Estimates for ideal, clean interfaces

According to ML-estimated r2SCAN+rVV10, P-3m1 CaO2H2(0001) on C2221 Y3TaO7(110) has an interfacial work of separation of 0.91 J m-2.
At the ML-estimated r2SCAN+rVV10 level, an orthorhombic Ir2Si(001)/orthorhombic Pd3Te2(110) stack shows an interfacial work of separation of 2.4 J m-2.
According to ML-estimated r2SCAN+rVV10, a cubic Rb2O(111)/cubic BaZrO3(110) stack has an interfacial work of separation of 0.34 J m-2.
According to ML-estimated r2SCAN+rVV10, Pbcn V2C(010) on Im-3m Nb(110) has an interfacial work of separation of 4.97 J m-2.
At the ML-estimated r2SCAN+rVV10 level, a cubic FeCo(110)/cubic SiGe(110) stack (remark: this method failed a lab check: work of separation) shows an interfacial work of separation of 3.14 J m-2.
According to ML-estimated r2SCAN+rVV10, P-6m2 MoP(0001) on C2/m Zn2V2O7(021) (remark: this method failed a lab check: work of separation) has an interfacial work of separation of 2.51 J m-2.
At the ML-estimated r2SCAN+rVV10 level, Sr(001) on Ta2Si(112) (CuAl2 structure) (remark: this method has passed no lab check, and failed one on pairs that react) shows an interfacial work of separation of 1.84 J m-2.
At the ML-estimated r2SCAN+rVV10 level, a 1T'-MoTe2(001)/cubic Si(111) stack (remark: this method failed a lab check: work of separation) shows an interfacial work of separation of 0.91 J m-2.
At the ML-estimated r2SCAN+rVV10 level, a L12 Ni3Si(111)/hexagonal K3As(0001) stack (remark: this method failed a lab check: work of separation) shows an interfacial work of separation of 0.87 J m-2.
At the ML-estimated r2SCAN+rVV10 level, a hexagonal La(0001)/α-Pt2Si(112) stack shows an interfacial work of separation of 3.77 J m-2.
At the ML-estimated r2SCAN+rVV10 level, a trigonal InSiTe3(0001)/rhombohedral Sb2Te3(0001) stack shows an interfacial work of separation of 0.35 J m-2.
According to ML-estimated r2SCAN+rVV10, a C15 NdPt2(110)/orthorhombic CaTiO3(001) stack (remark: this method failed a lab check: work of separation) has an interfacial work of separation of 1.78 J m-2.